Formula & Method & Remark & Effective work function [eV] \\
\hline
a-HfO2 with a SbZr overlayer, interfacial oxygen 7 nm⁻² & ML-r²SCAN & a learned potential made the glass; this method failed a lab check & 3.96 \\
crystalline NbScC2 on amorphous HfO2 & ML-r²SCAN & a learned potential made the glass; this method failed a lab check & 4.36 \\
a-ZrO2 with a Sr3Ru overlayer & ML-r²SCAN & a learned potential made the glass; this method failed a lab check & 3.54 \\
IrZr on amorphous HfSiO4 with 4.5 O/nm² between them & ML-r²SCAN & a learned potential made the glass; this method failed a lab check & 4.23 \\